CuScO2(10-10) [P6_3/mmc] on a HoNiSb(110) [F-43m] substrate was studied in ML-r2SCAN+rVV10 with HSE06 band edges (remark: 4f levels left out), where its valence offset (film less substrate) equals -2.11 eV. Within ML-r2SCAN, glassy (ZrO2)0.53(MgO)0.47 (remark: a learned potential made the glass) is found to have a static dielectric constant of 18.5. Pm-3m PrHg(111) on P63/mmc Ru(10-10), fit 3 was studied in ML-r2SCAN+rVV10 (remark: this method failed a lab check), where its work of separation equals 3.43 J/m². Within ML-r2SCAN, the (115) surface of Hf5Ti7N16 (Amm2) is found to have an ionization energy of 5.08 eV. A Mo dopant on a Sb site in CaSb2O6 (No. 162) was studied in ML-HSE06 (remark: further charges may be stable), where its transition level above valence band (+1/0) equals 2.77 eV. V6WRu5 (No. 65) was studied in ML-r2SCAN, where its plasma frequency equals 4.54 eV. Within ML-r2SCAN, DyLuIn6B8O24 (No. 8) is found to have a static dielectric constant of 11.1. Within ML-r2SCAN+U, Co3OCl5 (No. 38) is found to have a formation energy of -0.97 eV per atom. Li2Zn(PO4)(OH) (P21/c) was studied in ML-r2SCAN (remark: without LO-TO splitting), where its highest zone-center phonon equals 3580 cm⁻¹. amorphous Ta91Nb6Si3 oxide was studied in ML-r2SCAN with HSE06's shift (remark: a learned potential made the glass; this method failed a lab check), where its estimated Tauc gap equals 4.60 eV. BiMg3Pt2Ga2 (No. 156) was studied in ML-r2SCAN, where its bulk modulus equals 87 GPa. CaSmBi2 (No. 166) was studied in ML-r2SCAN, where its shear modulus equals 16.0 GPa. Y2SnSe4 (No. 227) was studied in ML-r2SCAN+rVV10, where its hole mass equals 0.55 m_e. Within ML-r2SCAN+U and HSE06, PoTcSnO4 (No. 91) is found to have a static dielectric constant of 19.7. Within ML-r2SCAN+rVV10, amorphous In74Nb26 oxide (remark: a learned potential made the glass) is found to have a Young's modulus of 99 GPa. BaPdP2O7 (C2/c) was studied in ML-r2SCAN, where its estimated band gap equals 1.64 eV.